Surrogate-model predictions

- HfZrO4 [Pc], nearest-neighbour pair of the Li-on-Zr substitution and In substituting for Zr, an ordered alloy: surrogate HSE06 (remark: shallow levels aren't counted) (0/-1) level measured from the valence band maximum 1.08 eV
- rutile SnO2 [P42/mnm], In on Sn's site next to interstitial vanadium (V, which isn't a vacancy): estimated HSE06 (remark: shallow levels aren't counted) (+1/0) defect level above the top of the valence band 2.79 eV
- 4H-SiC, complex of Si in place of one C atom and interstitial Mn: estimated HSE06 (remark: shallow levels aren't counted) transition level above valence band (+3/+2) 0.6 eV
- theta-Al2O3, C replacing an Al atom next to Mo at an Al site: surrogate HSE06 (remark: shallow levels aren't counted) thermodynamic charge transition level (+2/+1) from the valence band 3.32 eV
- α-quartz SiO2 [P3221], sodium at a silicon site next to phosphorus on the oxygen site: ML-HSE06 (remark: shallow levels aren't counted) ε(-2/-3) referenced to the valence band edge 6.04 eV
- zircon-type HfSiO4, single Cu atom replacing Si in the first coordination shell of one Sr atom in place of a host Hf atom: ML-predicted HSE06 (remark: shallow levels aren't counted) location of ε(-2/-3) above the valence band edge 2.26 eV
- 2H-MoS2 [P63/mmc], N_S-Si_Mo complex: surrogate HSE06 (remark: shallow levels aren't counted) transition level for 0/-1 relative to the VBM 0.21 eV
- wurtzite GaN, C_i interstitial next to interstitial oxygen: surrogate HSE06 (remark: shallow levels aren't counted) transition level above valence band (0/-2) 2.96 eV
- monoclinic ZrO2, Hf_Zr-Sb_Zr complex: ML-HSE06 (remark: shallow levels aren't counted) +1/-1 level, VBM-referenced 3.55 eV
- zircon (ZrSiO4), Sr at a site normally held by Zr immediately neighbouring a single Li atom replacing Si: ML-HSE06 (remark: shallow levels aren't counted) ε(-3/-5) above the valence band maximum 3.2 eV
- cubic Sc2O3 [Ia-3], N_O-Ta_Sc complex: surrogate HSE06 (remark: shallow levels aren't counted) +1/0 thermodynamic level (from VBM) 4.96 eV
- sinoite (Si2N2O), substitutional In on the Si site and one O atom in place of a host N atom side by side: estimated HSE06 (remark: shallow levels aren't counted) transition level above valence band (0/-2) 5.3 eV